These calculated values have been blurred a little, so none is exact

| formula | case | functional | binding energy (positive if they attract) (between neutral defects) [eV] |
|---|---|---|---|
| monoclinic ZrO2 | Ti_Zr-V_O pair | approximate HSE06 | 1.06 |